Estimates, from a fitted model

Columns: ML-estimated shear wave velocity [km/s]; ML-estimated energy of formation [eV/atom]
AgMn3S3, 2.2, -0.78
Ca₂.₉₉Mg₀.₀₁Fe₁.₉₈Al₀.₀₂Si₃O₁₂, 4.8, -2.99